Output of a DFT surrogate for real and hypothetical materials (not first-principles results):

Within ML-HSE06+SOC, the junction between Hg$_{0.6875}$Zn$_{0.3125}$Te and Zn$_{0.3125}$Cd$_{0.6875}$Se$_{0.125}$Te$_{0.875}$ on a (001) ZnTe substrate (remark: this method failed a lab check) is found to have a valence-band edge of Hg$_{0.6875}$Zn$_{0.3125}$Te above that of Zn$_{0.3125}$Cd$_{0.6875}$Se$_{0.125}$Te$_{0.875}$ of 0.40 eV.
Within ML-HSE06+SOC, the junction between InP and GaAs$_{0.5}$Sb$_{0.5}$ on a (110) InP substrate (remark: this method failed a lab check) is found to have a valence-band edge of InP above that of GaAs$_{0.5}$Sb$_{0.5}$ of -0.82 eV.
the junction between In$_{0.6875}$Ga$_{0.3125}$As and InP$_{0.3125}$Sb$_{0.6875}$ on a (001) Zn$_{0.625}$Cd$_{0.375}$Se substrate was studied in ML-HSE06+SOC (remark: this method failed a lab check), where its valence-band edge of In$_{0.6875}$Ga$_{0.3125}$As above that of InP$_{0.3125}$Sb$_{0.6875}$ equals -0.79 eV.
the junction between In$_{0.5}$Al$_{0.0625}$Ga$_{0.4375}$As and Al$_{0.0625}$Ga$_{0.9375}$Sb on a (001) GaSb substrate was studied in ML-HSE06+SOC (remark: this method failed a lab check), where its valence-band edge of In$_{0.5}$Al$_{0.0625}$Ga$_{0.4375}$As above that of Al$_{0.0625}$Ga$_{0.9375}$Sb equals -0.40 eV.
Within ML-HSE06+SOC, the junction between Zn$_{0.6875}$Cd$_{0.3125}$Se and Zn$_{0.5}$Cd$_{0.5}$Se on a (001) Zn$_{0.4375}$Cd$_{0.5625}$Se substrate (remark: this method failed a lab check) is found to have a valence-band edge of Zn$_{0.6875}$Cd$_{0.3125}$Se above that of Zn$_{0.5}$Cd$_{0.5}$Se of 0.06 eV.
In0.125Ga0.875As0.1875Sb0.8125/In0.4375Ga0.5625Sb on Al0.0625Ga0.9375Sb(001) was studied in ML-HSE06+SOC (remark: this method failed a lab check), where its valence-band edge of In$_{0.125}$Ga$_{0.875}$As$_{0.1875}$Sb$_{0.8125}$ above that of In$_{0.4375}$Ga$_{0.5625}$Sb equals -0.19 eV.
the junction between Al$_{0.1875}$Ga$_{0.8125}$N and In$_{0.1875}$Al$_{0.25}$Ga$_{0.5625}$N on a (0001) Al$_{0.625}$Ga$_{0.375}$N substrate was studied in ML-HSE06+SOC (remark: this method failed a lab check), where its valence-band edge of Al$_{0.1875}$Ga$_{0.8125}$N above that of In$_{0.1875}$Al$_{0.25}$Ga$_{0.5625}$N equals -0.21 eV.
Within ML-HSE06+SOC, Hg0.0625Mg0.9375Se/Al0.5Ga0.5As0.75Sb0.25 on InP(001) (remark: this method failed a lab check) is found to have a valence-band edge of Hg$_{0.0625}$Mg$_{0.9375}$Se above that of Al$_{0.5}$Ga$_{0.5}$As$_{0.75}$Sb$_{0.25}$ of -1.75 eV.
Within ML-HSE06+SOC, the junction between GaAs$_{0.125}$P$_{0.875}$ and Hg$_{0.5625}$Cd$_{0.4375}$S on a (001) GaAs substrate (remark: this method failed a lab check) is found to have a valence-band edge of GaAs$_{0.125}$P$_{0.875}$ above that of Hg$_{0.5625}$Cd$_{0.4375}$S of 0.51 eV.
GaAs0.5Sb0.5/In0.125Al0.875As on AlAs(110) was studied in ML-HSE06+SOC (remark: this method failed a lab check), where its valence-band edge of GaAs$_{0.5}$Sb$_{0.5}$ above that of In$_{0.125}$Al$_{0.875}$As equals 1.10 eV.
the junction between In$_{0.875}$Al$_{0.125}$As$_{0.4375}$Sb$_{0.5625}$ and In$_{0.125}$Al$_{0.875}$Sb on a (110) InAs substrate was studied in ML-HSE06+SOC (remark: this method failed a lab check), where its valence-band edge of In$_{0.875}$Al$_{0.125}$As$_{0.4375}$Sb$_{0.5625}$ above that of In$_{0.125}$Al$_{0.875}$Sb equals 0.16 eV.
Within ML-HSE06+SOC, the junction between In$_{0.5}$Al$_{0.5}$As$_{0.6875}$Sb$_{0.3125}$ and In$_{0.625}$Al$_{0.375}$As$_{0.5625}$Sb$_{0.4375}$ on a (001) GaAs$_{0.25}$Sb$_{0.75}$ substrate (remark: this method failed a lab check) is found to have a valence-band edge of In$_{0.5}$Al$_{0.5}$As$_{0.6875}$Sb$_{0.3125}$ above that of In$_{0.625}$Al$_{0.375}$As$_{0.5625}$Sb$_{0.4375}$ of -0.22 eV.